Surrogate-model predictions

Formula; Symmetry; System; Functional; Migration barrier [eV]
diamond-cubic carbon; -; diffusion of the Sb_C-V_C complex, 1+ charge state; ML-predicted HSE06 hybrid DFT; 10.74
zinc-blende cadmium(II) telluride; -; diffusion of the C_Te-V_Te complex, 2- charge state; ML-predicted r2SCAN meta-GGA; 1.9
corundum aluminum(III) oxide; -; diffusion of the Mn_Al-V_Al complex, 1- charge state; ML-predicted r2SCAN meta-GGA; 2.95
SnO2; P42/mnm; Mo migration by the interstitial mechanism, rutile, charge +1; ML-HSE06 hybrid DFT; 1.12
zinc-blende ZnSe; -; diffusion of the F_Se-V_Se complex, 1+ charge state; surrogate HSE06 hybrid DFT; 2.33
zinc-blende gallium(III) antimonide; -; diffusion of the Ni_Ga-V_Ga complex, 2- charge state; surrogate r2SCAN meta-GGA; 1.62
orthorhombic nickel monosilicide; -; diffusion of the In_Ni-V_Ni complex; ML-predicted r2SCAN meta-GGA; 2.51
Ga2O3; C2/m; Ag migration by the interstitial mechanism, β-phase, charge +2; ML-predicted r2SCAN meta-GGA; 0.33
tetragonal zirconium(IV) oxide; -; interstitial vanadium diffusion, 3+ charge state; ML-predicted HSE06 hybrid DFT; 1.85
LaAlO3; R-3c; Si migration by the interstitial mechanism, rhombohedral, charge +4; surrogate r2SCAN meta-GGA; 2.58
zinc-blende indium monophosphide; -; Se_i migration, 2- charge state; estimated r2SCAN meta-GGA; 1.11
ZrN; Fm-3m; Pd migration by the vacancy mechanism, rock-salt, on Zr's site, paired with a vacancy of Zr; ML-predicted r2SCAN meta-GGA; 3.07
anatase titanium(IV) oxide; -; diffusion of the Zn_Ti-V_Ti complex, 6- charge state; ML-predicted r2SCAN meta-GGA; 2.04
ordered zinc-blende SiGe; -; Co_i migration, 3+ charge state; ML-predicted HSE06 hybrid DFT; 1.07
zinc-blende ZnS; -; diffusion of the Se_S-V_S complex, 2+ charge state; ML-predicted HSE06 hybrid DFT; 1.76
wurtzite beryllium monoxide; -; diffusion of the Sc_Be-V_Be complex, 1- charge state; surrogate r2SCAN meta-GGA; 2.29
wurtzite zinc monoxide; -; Mo_i migration, 3+ charge state; estimated r2SCAN meta-GGA; 1.24
wurtzite gallium mononitride; -; diffusion of the Zr_Ga-V_Ga complex, 2- charge state; surrogate r2SCAN meta-GGA; 2.4
orthorhombic yttrium(III) fluoride; -; B_i migration, 1+ charge state; ML-estimated r2SCAN meta-GGA; 1.1
bixbyite yttrium sesquioxide; -; diffusion of the S_O-V_O complex, 2- charge state; estimated r2SCAN meta-GGA; 3
zinc-blende ZnTe; -; Pd_i migration, 1+ charge state; ML-estimated HSE06 hybrid DFT; 0.28
orthorhombic disilicon dinitride oxide; -; Sn_i migration, 4+ charge state; estimated r2SCAN meta-GGA; 1.52
diamond-cubic elemental silicon; -; C_i migration, 2- charge state; ML-predicted HSE06 hybrid DFT; 0.7
WSe2; P63/mmc; Hf migration by the interstitial mechanism, bulk 2H, charge +4; surrogate r2SCAN meta-GGA; 1.56
MgO; Fm-3m; As migration by the interstitial mechanism, rock-salt, charge +1; estimated HSE06 hybrid DFT; 0.88
bixbyite scandium sesquioxide; -; diffusion of the Re_Sc-V_Sc complex, 1- charge state; ML-predicted r2SCAN meta-GGA; 3.36
ordered zinc-blende InGaAs2; -; Pt_i migration, neutral charge state; surrogate r2SCAN meta-GGA; 0.49
zinc-blende aluminium arsenide; -; P_i migration, 3+ charge state; ML-estimated r2SCAN meta-GGA; 1.26
zinc-blende gallium monophosphide; -; diffusion of the Ag_Ga-V_Ga complex, 5- charge state; estimated HSE06 hybrid DFT; 2.05
rutile germanium(IV) oxide; -; Sr_i migration, 2+ charge state; ML-HSE06 hybrid DFT; 0.7
4H-carborundum; -; diffusion of the Zn_Si-V_Si complex, 4- charge state; ML-predicted r2SCAN meta-GGA; 3.46
diamond-cubic germanium; -; W_i migration, 2+ charge state; estimated HSE06 hybrid DFT; 1.2